Surrogate-model predictions for materials that may not exist.

According to ML-r²SCAN, Ca2Pd(VO4)2 (space group C2/m, monoclinic) has a static dielectric constant of 10.5. According to ML-HSE, Fr3OsO4 (space group I4/mmm, tetragonal) has an electronic permittivity of 3.51. At the ML-r²SCAN level, Sc18Ti2Mn5Sb6P2 (space group C2) shows a formation energy of -0.71 eV per atom. According to ML-HSE, melt-quenched amorphous Si0.75Mg0.19Ti0.06O1.81 (remark: a learned potential made the glass) has an estimated gap with tail states of 4.61 eV. At the ML-r²SCAN level, K2CoO2 (space group Pbcn, orthorhombic) shows an electronic permittivity of 3.27. According to ML-r²SCAN, TaTi5Ge3W2C5 (space group C2/m, monoclinic) has an estimated band gap of 0.00 eV. At the ML-r²SCAN level, a dilute Bi impurity in Ir (space group Fm-3m, cubic) shows a heat of solution from its element of 2.98 eV. At the ML-r²SCAN level, Ta3Pd3Ga2 (space group P63/mcm) shows a plasma frequency of 2.82 eV. At the ML-r2SCAN+rVV10 level, an Al(111)/IrO2(110) stack (remark: this method failed a lab check) shows a work of separation of 3.70 J/m². According to ML-r²SCAN, a-SiO2 covered by Ir3Pb (remark: a learned potential made the glass; this method failed a lab check) has an effective work function of 4.17 eV. According to ML-r²SCAN, La3Pt4Zn2 (space group C2/m, monoclinic) has an estimated band gap of 0.00 eV. According to ML-r2SCAN+rVV10, rhombohedral InSe(0001) on top of Ca2Si(100) (remark: this method failed a lab check) has a work of separation of 0.63 J/m².